crystal & symmetry & system & method & lattice thermal conductivity in 100 nm grains [W/(m K)] \\
\hline
CsZn2GaSe4 (cesium zinc gallium selenide) & #10 & at 300 K & ML-r2SCAN & 0.80 \\